Estimates, from a fitted model

For each compound: ML-estimated energy gap [eV]; ML-estimated formation enthalpy [eV/atom]
Bi2Te2.6S0.4, 0.24 -0.18
AsSe0.9Te0.1I, 1.64 -0.14
Hf0.83Ge0.98Si0.02Te4, 0.52 -0.52
Ba3Lu2SO9, 4.94 -3.16
BN0.9828O0.0172, 6.06 -1.36
ReBr4 (rhenium tetrabromide), 1.26 -0.47
NaRu3(BiO3)4, 0.51 -1.30
Li2Te0.61Tc0.39Cl6, 1.99 -1.29
H2Zr6O13, 5.08 -3.41
strontium indium gallium sulfide SrIn2Ga4S10, 2.97 -1.08
cesium cadmium telluride Cs2CdTe2, 2.97 -1.03
PrLuS0.45Se2.55, 1.65 -2.15
SrMg2AlN3, 3.33 -1.11
K2Te4Zn3, 2.52 -0.81
In6Cu3Se10I, 1.23 -0.57
yttrium lithium zirconium oxide YLiZrO4, 5.43 -3.51
Ta3CrO6F6, 3.18 -3.15
monoclinic osmium bismuth sulfide OsBiS [P21/c], 0.62 -0.17
In2FeS2.43Se1.57, 1.27 -0.67
Ba1.724H2.447Cl0.95Br0.05, 3.20 -1.31
Co6AsS5Cl, 0.74 -0.54
V1.8Ga0.2Se2O9, 2.24 -1.62
SeCl3, 3.09 -0.45
yttrium manganese sulfide YMnS3, 1.25 -1.64
orthorhombic HfAg2S2O6F2 [Cmce], 3.56 -1.82
K0.05Na0.95InTe2O6, 4.07 -1.50
lead strontium selenide Pb0.59Sr0.41Se, 1.38 -1.22
Ca0.25Sr0.75Bi2O4, 2.94 -1.81
F (fluorine), 6.13 -0.22
magnesium potassium manganese selenide MgK2Mn3Se8, 1.27 -0.87
iridium manganese sulfide Ir0.6Mn0.4S2, 1.26 -0.63
Ni2.9In0.1P2O8, 4.51 -2.02